Task: estimate the ML-DFT-r2SCAN result for the Ti-Ta-W-Cr compound TiTaWCr (space group #216).
Answer: wavelength of the dip in R(λ) 564 nm

Task: estimate the ML-DFT-r2SCAN result for Bi2ON (space group #15).
Answer: wavelength of the dip in R(λ) 539 nm

Q: What does ML-DFT-r2SCAN give for Ca4Pd2ZnC5 (calcium palladium zinc carbide) (space group #12)?
A: The wavelength of the dip in R(λ) is 548 nm.

Task: estimate the ML-DFT-r2SCAN result for Yb6InSbC2 (space group #35).
Answer: wavelength of the dip in R(λ) 619 nm

Q: What does ML-DFT-r2SCAN give for Co2Sb4IrPtRh4 (space group #157)?
A: The wavelength of the dip in R(λ) is 482 nm.

Task: estimate the ML-DFT-r2SCAN result for ordered Mg1.5Zn0.5Ru (space group #123).
Answer: wavelength of the dip in R(λ) 434 nm

Task: estimate the ML-DFT-r2SCAN result for TiCoGe (space group P4/nmm).
Answer: wavelength of the dip in R(λ) 470 nm

Task: estimate the ML-DFT-r2SCAN result for Sr2Os2AsGe (space group #187).
Answer: wavelength of the dip in R(λ) 516 nm

Task: estimate the ML-DFT-r2SCAN result for Sr3Fe6Cu2Ni7Ir3 (space group #186).
Answer: wavelength of the dip in R(λ) 570 nm

Q: What does ML-DFT-r2SCAN give for Ga6ON5 (space group C2/m)?
A: The wavelength of the dip in R(λ) is 621 nm.

Task: estimate the ML-DFT-r2SCAN result for Rh3Te2 (space group Cmcm).
Answer: wavelength of the dip in R(λ) 536 nm

Q: What does ML-r2SCAN+rVV10 give for AgNbSiS4 (space group #2)?
A: The wavelength of the dip in R(λ) is 541 nm.

Q: What does ML-DFT-r2SCAN give for Ti2Se2S (space group #71)?
A: The wavelength of the dip in R(λ) is 517 nm.

Q: What does ML-DFT-r2SCAN give for ScAl2Si (scandium aluminum silicide) (space group #139)?
A: The wavelength of the dip in R(λ) is 649 nm.

Q: What does ML-DFT-r2SCAN give for Sr3CrGa2Ge3Pt8 (space group #136)?
A: The wavelength of the dip in R(λ) is 450 nm.

Task: estimate the ML-DFT-r2SCAN result for the Sc-Mg-Pt-Ga compound ScMgPtGa (space group #216).
Answer: wavelength of the dip in R(λ) 497 nm

Task: estimate the ML-r2SCAN+rVV10 result for Sc8GeP3Te4 (space group #166).
Answer: wavelength of the dip in R(λ) 476 nm

Task: estimate the ML-DFT-r2SCAN result for HoMg2Co9 (space group R-3m).
Answer: wavelength of the dip in R(λ) 490 nm

Task: estimate the ML-DFT-r2SCAN result for the Ti-Cr-Au compound Ti2CrAu (space group #123).
Answer: wavelength of the dip in R(λ) 550 nm

Q: What does ML-DFT-r2SCAN give for Mn2Pt3S6 (manganese platinum sulfide) (space group #166)?
A: The wavelength of the dip in R(λ) is 561 nm.

Q: What does ML-DFT-r2SCAN give for LaPbGaGe (lanthanum lead gallium germanide) (space group #38)?
A: The wavelength of the dip in R(λ) is 498 nm.

Q: What does ML-DFT-r2SCAN give for the La-Ni-Ag-Sn compound LaNiAgSn2 (space group #129)?
A: The wavelength of the dip in R(λ) is 460 nm.

Q: What does ML-r2SCAN+rVV10 give for RbAmS2 (rubidium americium sulfide) (space group #166)?
A: The wavelength of the dip in R(λ) is 515 nm.

Task: estimate the ML-DFT-r2SCAN result for the Zr-Pt-Zn compound Zr5PtZn2 (space group #139).
Answer: wavelength of the dip in R(λ) 433 nm

Task: estimate the ML-DFT-r2SCAN result for the Cu-Pt-Zn compound CuPt6Zn5 (space group #65).
Answer: wavelength of the dip in R(λ) 525 nm

Q: What does ML-DFT-r2SCAN give for the Sr-Y-Ag-Pd compound Sr3Y2Ag3Pd2 (space group #65)?
A: The wavelength of the dip in R(λ) is 464 nm.

Task: estimate the ML-DFT-r2SCAN result for MgFeCuAs2 (magnesium iron copper arsenide) (space group #156).
Answer: wavelength of the dip in R(λ) 508 nm

Task: estimate the ML-DFT-r2SCAN result for the Mg-Ir-Bi compound Mg6IrBi2 (space group #189).
Answer: wavelength of the dip in R(λ) 475 nm

Task: estimate the ML-DFT-r2SCAN result for Cu2CSe3 (space group #74).
Answer: wavelength of the dip in R(λ) 496 nm

Task: estimate the ML-DFT-r2SCAN result for Ti5Ni4Te (titanium nickel telluride) (space group #12).
Answer: wavelength of the dip in R(λ) 582 nm

Q: What does ML-DFT-r2SCAN give for the Mn-Al-Zn-Pd compound Mn4AlZnPd6 (space group #123)?
A: The wavelength of the dip in R(λ) is 509 nm.

Q: What does ML-r2SCAN+rVV10 give for Gd3In2Te3Se3 (space group #12)?
A: The wavelength of the dip in R(λ) is 612 nm.